Surrogate-model predictions

The manganese–aluminum complex (Mn_Si–Al_Si) in sinoite (Si₂N₂O) was studied in surrogate HSE (remark: shallow levels aren't counted), where its transition level above valence band (-1/-2) equals 3.4 eV.